Machine-learning estimates for possibly hypothetical materials (not first-principles results).

crystal  theory  remark  WF_eff [eV]
film of Lu3Pt on a-HfSiO4, with 4.5 O/nm² at the interface  ML-r2SCAN meta-GGA  a learned potential made the glass; this method failed a lab check  3.73
film of crystalline TiAlN2 on a-ZrO2, with 2 O/nm² at the interface  ML-r2SCAN meta-GGA  a learned potential made the glass; this method failed a lab check  3.81
film of Nb3Zn on a-HfO2  ML-r2SCAN meta-GGA  a learned potential made the glass; this method failed a lab check  3.78
Hf3In on amorphous SiO2  ML-r2SCAN meta-GGA  a learned potential made the glass; this method failed a lab check  3.93
film of Pt3Ba on a-ZrO2  ML-r2SCAN meta-GGA  a learned potential made the glass; this method failed a lab check  3.87
crystalline OsWC2 on amorphous Al2O3  ML-r2SCAN meta-GGA  a learned potential made the glass; this method failed a lab check  4.36
film of Nb3Fe on a-Al2O3  ML-r2SCAN meta-GGA  a learned potential made the glass; this method failed a lab check  3.85
largely disordered Pt3Sr on amorphous Al2O3  ML-r2SCAN meta-GGA  a learned potential made the glass; this method failed a lab check  4.06
Sr3Cr on amorphous Al2O3  ML-r2SCAN meta-GGA  a learned potential made the glass; this method failed a lab check  3.31
film of MoAg on a-SiO2  ML-r2SCAN meta-GGA  a learned potential made the glass; this method failed a lab check  3.89
film of largely disordered LuTi on a-ZrO2, with 7 O/nm² at the interface  ML-r2SCAN meta-GGA  a learned potential made the glass; this method failed a lab check  3.44
Ru3Sr on amorphous Al2O3 with 4.5 O/nm² between them  ML-r2SCAN meta-GGA  a learned potential made the glass; this method failed a lab check  3.46
film of MgY on a-HfO2, with 4.5 O/nm² at the interface  ML-r2SCAN meta-GGA  a learned potential made the glass; this method failed a lab check  3.31
film of crystalline PtTaC2 on a-HfO2  ML-r2SCAN meta-GGA  a learned potential made the glass; this method failed a lab check  4.34
film of crystalline Pd3Mg on a-ZrO2, with 4.5 O/nm² at the interface  ML-r2SCAN meta-GGA  a learned potential made the glass; this method failed a lab check  5.25
film of CuTi on a-ZrO2  ML-r2SCAN meta-GGA  a learned potential made the glass; this method failed a lab check  3.82
film of IrSn on a-HfO2, with 2 O/nm² at the interface  ML-r2SCAN meta-GGA  a learned potential made the glass; this method failed a lab check  4.74
crystalline TaWN2 on amorphous Al2O3  ML-r2SCAN meta-GGA  a learned potential made the glass; this method failed a lab check  4.83
film of largely disordered MgRu on a-Al2O3, with 2 O/nm² at the interface  ML-r2SCAN meta-GGA  a learned potential made the glass; this method failed a lab check  3.68
film of AlCd on a-Al2O3, with 4.5 O/nm² at the interface  ML-r2SCAN meta-GGA  a learned potential made the glass; this method failed a lab check  3.95
film of Be3Pt on a-ZrO2, with 4.5 O/nm² at the interface  ML-r2SCAN meta-GGA  a learned potential made the glass; this method failed a lab check  3.73
film of crystalline Ta3ZrN4 on a-HfSiO4  ML-r2SCAN meta-GGA  a learned potential made the glass; this method failed a lab check  4.80
film of crystalline Ti3TaN4 on a-HfO2, with 7 O/nm² at the interface  ML-r2SCAN meta-GGA  a learned potential made the glass; this method failed a lab check  5.37
film of RuSi3 on a-HfO2  ML-r2SCAN meta-GGA  a learned potential made the glass; this method failed a lab check  3.83
film of Ti3Ni on a-HfO2, with 4.5 O/nm² at the interface  ML-r2SCAN meta-GGA  a learned potential made the glass; this method failed a lab check  3.65
film of Sc3Ir on a-Al2O3, with 4.5 O/nm² at the interface  ML-r2SCAN meta-GGA  a learned potential made the glass; this method failed a lab check  3.37
film of largely disordered Os3Ca on a-Al2O3  ML-r2SCAN meta-GGA  a learned potential made the glass; this method failed a lab check  3.59
film of Fe3W on a-ZrO2  ML-r2SCAN meta-GGA  a learned potential made the glass; this method failed a lab check  4.24
film of Au3Pt on a-HfO2, with 7 O/nm² at the interface  ML-r2SCAN meta-GGA  a learned potential made the glass; this method failed a lab check  6.40
film of crystalline TaTi on a-Al2O3  ML-r2SCAN meta-GGA  a learned potential made the glass; this method failed a lab check  3.81
film of Cu3Co on a-HfSiO4, with 7 O/nm² at the interface  ML-r2SCAN meta-GGA  a learned potential made the glass; this method failed a lab check  5.72
crystalline MoTa on amorphous SiO2  ML-r2SCAN meta-GGA  a learned potential made the glass; this method failed a lab check  4.15